According to ML-r²SCAN, a dilute Ti solute in Ag (Fm-3m) has a heat of solution from its element of 0.60 eV.